- GaNi2BF10 (space group P21): ML-HSE electronic dipole polarizability 10.7 Å³ per formula unit